Surrogate-model predictions

[estimated HSE06] monoclinic HfO2 in P21/c, vacant O site beside As at an O site: association energy for As_O(-1) + v_O(+1) → As_O–v_O(0) = 1.25 eV
[surrogate HSE06] 4H-SiC in P63mc, P on Si's site next to Sc on C's site: binding energy with the Fermi level at the valence band's top = 0.01 eV
[ML-predicted HSE06] theta-Al2O3 in C2/m, Li on the Al sublattice adjacent to the V_Al defect (remark: shallow levels aren't counted): (+1/0) level measured from the valence band maximum = 0.79 eV